Machine-learning estimates, not calculations

- YPt3 (100)/KZnF3 (110) stack: ML-estimated r2SCAN+rVV10 (remark: this method failed a lab check: work of separation) work of interfacial separation 1.34 J m-2
- fcc Co (100)/V (100) stack: ML-estimated r2SCAN+rVV10 work of interfacial separation 4.54 J m-2
- TiAl (110)/OsSi (110) stack: ML-estimated r2SCAN+rVV10 (remark: this method failed a lab check: work of separation) work of interfacial separation 3.73 J m-2
- Sc3InN (100)/Ca2Pt3O8 (0001) stack: ML-estimated r2SCAN+rVV10 (remark: this method failed a lab check: work of separation) work of interfacial separation 5.67 J m-2
- Nb (110)/ThS2 (001) stack: ML-estimated r2SCAN+rVV10 (remark: this method failed a lab check: work of separation) work of interfacial separation 2.48 J m-2
- Hf3AlN (021)/TaS3 (10-2) stack: ML-estimated r2SCAN+rVV10 work of interfacial separation 2.74 J m-2
- cubic La (111)/LiC (101) stack: ML-estimated r2SCAN+rVV10 (remark: this method failed a lab check: work of separation) work of interfacial separation 1.34 J m-2
- Pt2Ge (11-21)/Nb2O5 (100) stack: ML-estimated r2SCAN+rVV10 (remark: this method failed a lab check: work of separation) work of interfacial separation 0.96 J m-2
- P42/mnm V8N(110) on Pbca PdSe2(001): ML-estimated r2SCAN+rVV10 (remark: this method failed a lab check: work of separation) work of interfacial separation 3.58 J m-2
- FeAl6 (001)/CrO2 (110) stack: ML-estimated r2SCAN+rVV10 work of interfacial separation 3 J m-2
- Sc5Ge3 (0001)/TiGe2 (010) stack: ML-estimated r2SCAN+rVV10 work of interfacial separation 2.42 J m-2
- Fe4N (111)/Sr2ZnN2 (001) stack: ML-estimated r2SCAN+rVV10 (remark: this method failed a lab check: work of separation) work of interfacial separation 1.69 J m-2
- Ti2InN (10-10)/YGe (111) stack: ML-estimated r2SCAN+rVV10 work of interfacial separation 1.28 J m-2
- SrIn2P2 (10-10)/SrF2 (110) stack: ML-estimated r2SCAN+rVV10 work of interfacial separation 0.41 J m-2
- PdAs2 (100)/TiN (100) stack: ML-estimated r2SCAN+rVV10 work of interfacial separation 1.6 J m-2
- Y2BiO2 (001)/NiSb (10-11) stack: ML-estimated r2SCAN+rVV10 work of interfacial separation 2.65 J m-2
- Pnnm PtGe2(010) on F-43m AlAs(100): ML-estimated r2SCAN+rVV10 (remark: this method failed a lab check: work of separation) work of interfacial separation 1.61 J m-2
- I41/amd MoB(001) on P-421m BaS3(001): ML-estimated r2SCAN+rVV10 (remark: this method failed a lab check: work of separation) work of interfacial separation 1.48 J m-2
- YZn (100)/δ-NbN (100) stack: ML-estimated r2SCAN+rVV10 work of interfacial separation 2.61 J m-2
- LaRu2 (111)/MgSe (100) stack: ML-estimated r2SCAN+rVV10 (remark: this method failed a lab check: work of separation) work of interfacial separation 1.25 J m-2
- I4/mmm WSi2(101) on R-3m Bi2Te3(0001): ML-estimated r2SCAN+rVV10 (remark: this method failed a lab check: work of separation) work of interfacial separation 0.5 J m-2
- HoRh (111)/Cd (10-11) stack: ML-estimated r2SCAN+rVV10 work of interfacial separation 2.58 J m-2
- CrSb (0001)/Mo3Ga (111) stack: ML-estimated r2SCAN+rVV10 work of interfacial separation 4.2 J m-2
- V3B2 (100)/Zn2PN3 (100) stack: ML-estimated r2SCAN+rVV10 (remark: this method failed a lab check: work of separation) work of interfacial separation 2.83 J m-2
- Al (111)/ZnSiO3 (100) stack: ML-estimated r2SCAN+rVV10 (remark: this method failed a lab check: work of separation) work of interfacial separation 1.48 J m-2
- ZrTe (10-10)/TiAlN2 (001) [rock salt (100)] stack: ML-estimated r2SCAN+rVV10 work of interfacial separation 1.09 J m-2
- ScAl3N4 (010) [wurtzite (11-20)]/MoSe2 (0001) stack: ML-estimated r2SCAN+rVV10 work of interfacial separation 0.43 J m-2
- Ti3AlC2 (0001)/tetragonal ZrO2 (001) stack: ML-estimated r2SCAN+rVV10 (remark: this method failed a lab check: work of separation) work of interfacial separation 3.2 J m-2
- Pnnm NiSb2(010) on P63/mmc AlTi4N3(0001): ML-estimated r2SCAN+rVV10 work of interfacial separation 2.95 J m-2
- Pd3Sn (111)/TiAl3 (112) stack: ML-estimated r2SCAN+rVV10 work of interfacial separation 3.46 J m-2
- Pm-3m ThTe(100) on I4/mcm CoSn2(110): ML-estimated r2SCAN+rVV10 work of interfacial separation 3.31 J m-2
- LaH2 (110)/LaLuO3 (100) stack: ML-estimated r2SCAN+rVV10 (remark: this method failed a lab check: work of separation) work of interfacial separation 1.43 J m-2